Estimated by a model fitted to DFT

Q: What does ML-r2SCAN+rVV10 give for CuAl(001) [C2/m] deposited on ErMg(100) [Pm-3m]?
A: The work of separation is 3.17 J/m².

Q: What does ML-r2SCAN+rVV10 give for HfW<sub>2</sub>(111) [Fd-3m] deposited on Bi<sub>2</sub>OS<sub>2</sub>(001) [P4/nmm] (remark: this method failed a lab check: work of separation)?
A: The work of separation is 3.29 J/m².